Approximate values from a learned model (not calculations):

Formula  Space group  Functional  B0 [GPa]
Dy3LuMg4Pd8  P4/mmm  ML-r²SCAN  99
Ti3Mn15Ge3P6Pt2  P2_1/c  ML-r²SCAN  110
RbGdCdS3  Cmcm  ML-r2SCAN+U  26.5
ZnCr2O7  P-1  ML-r²SCAN  24.9